At the ML-r²SCAN+rVV10 level, HgAg2Ni2Zn2Ca6 in Fm-3m, #225 shows a modulus of rigidity of 20.7 GPa. At the ML-r²SCAN+rVV10 level, GaNaTeSe in C2/c, #15 shows a modulus of rigidity of 10.9 GPa. According to ML-DFT-r2SCAN, Ta2Sc8Si5As5 in I-4, #82 has a modulus of rigidity of 61 GPa. At the ML-DFT-r2SCAN level, Ti2Au2Ba in I4/mmm, #139 shows a modulus of rigidity of 25.0 GPa. At the ML-DFT-r2SCAN level, PtAgSbS2 in Cmc2_1, #36 shows a modulus of rigidity of 27.2 GPa. According to ML-DFT-r2SCAN, Mo2Sc in Cmcm, #63 has a modulus of rigidity of 59 GPa. At the ML-DFT-r2SCAN level, Ag2AlKS2O9 in P-31c, #163 shows a modulus of rigidity of 24.5 GPa. According to ML-DFT-r2SCAN, Ba4AlNbO8 in Cmmm has a modulus of rigidity of 54 GPa. According to ML-DFT-r2SCAN, Ca4Sc2Zn3Ga12Pd9 in P-4m2 has a modulus of rigidity of 24.7 GPa. At the ML-r²SCAN+U+rVV10 level, Co5NbPCO14 in P-1, #2 shows a modulus of rigidity of 57 GPa. At the ML-DFT-r2SCAN level, GaPdIn in Pnma, #62 shows a modulus of rigidity of 28.7 GPa. At the ML-DFT-r2SCAN level, Al3Tb in R-3m, #166 shows a modulus of rigidity of 60 GPa.